Machine-learning estimates, not calculations

Hf₂Si(211) [I4/mcm]/FeRh(100) [Pm-3m] junction | ML-estimated r2SCAN+rVV10 | work of separation W_sep 4.04 J/m^2
Ag₂BaGeS₄(001) [I-42m]/KI(100) [Fm-3m] junction | ML-estimated r2SCAN+rVV10 | work of separation W_sep 0.38 J/m^2